# Values estimated by a neural network for known or invented materials (not calculations)

Formula & Space group & Theory & Shear modulus [GPa] \\
\hline
IrWSi4 & C2/m & ML-DFT (r2SCAN) & 149 \\
Ba$_3$Zn & P$\bar{6}$m2, No. 187 & ML-r2SCAN+rVV10 & 5.7 \\